{"compound": "NbCu2KSe4", "space_group": "Ama2", "system": "As replacing Se", "method": "ML-r2SCAN+rVV10 with HSE06 band edges", "remark": "further charges may be stable", "(0/-) acceptor level above the valence band [eV]": 0.75}